Estimates, from a fitted model

Columns: ML-estimated electron affinity [eV]; ML-estimated thermal conductivity [W m⁻¹ K⁻¹]; ML-estimated band gap [eV]; ML-estimated Debye temperature [K]
La₃Al₂N₅ | 1.57, 3.3, 2.74, 428
Al₀.₅In₀.₅N | 3.68, 28, 2.86, 557
BaTl₂GeSe₄ | 3.85, 0.45, 1.75, 148
SrLi₂SnSe₄ (space group P3₁) | 3.86, 1.3, 2.29, 222
Na₄H₂S₃ | 1.37, 2.9, 3.88, 284
lead(IV) sulfide | 4.14, 1.5, 1.08, 206
AgPSe2 | 4.22, 0.76, 1.89, 179
S0.94Se0.06 | 3.60, 1.5, 2.52, 182
Cu0.009Ag0.001Bi2Te2S | 4.69, 0.8, 0.29, 167
Br2CH5I3Sn | 3.54, 0.68, 2.17, 127
SiH₅CN₂O₃ | 2.02, 1.7, 5.53, 382
Sb₀.₉₆Cr₀.₀₄F₃ | 3.94, 1.0, 3.66, 210
Ba₃Er₂(TaS₄)₄ | 4.08, 0.72, 1.54, 240
K₀.₁Li₀.₉O | 0.23, 2.9, 3.07, 623
InAg₇Se₅ | 4.40, 0.28, 0.79, 156
Zn1.4Sn0.6N2 | 4.31, 23, 1.42, 464
Ag₃S₇PTe₃ | 3.81, 0.46, 1.76, 162
Sc4PtSe8 | 4.64, 2.2, 0.79, 251
CsNiH₂Br₅ | 3.94, 0.76, 2.80, 134
V₀.₀₆Ti₀.₉₄F₄ | 6.16, 2.4, 4.09, 356
GaIn₂P₃ | 4.14, 15, 1.75, 336
germanium monoxide | 3.72, 6.4, 1.97, 380
RuTe0.0975S1.8525 (space group Pa-3) | 4.46, 14, 1.30, 514
PdH6CBr3N | 3.95, 1.3, 2.15, 181
Zn₁.₂Sn₀.₈N₂ | 4.13, 23, 1.48, 461
KPrGeS₄ | 3.04, 1.2, 3.16, 223
Ge₃Br₄I₄ | 3.50, 0.77, 2.84, 113
Sn3PF17 | 4.52, 1.5, 6.79, 251
OH₆NSnBr₃ | 3.09, 0.65, 3.07, 177
silver hydride (space group Fm-3m) | 3.40, 4.1, 2.00, 231
RbK₂As | 1.19, 0.8, 0.85, 180
ordered Te₀.₅Se₂.₅Ga₂ | 3.91, 1.6, 2.08, 223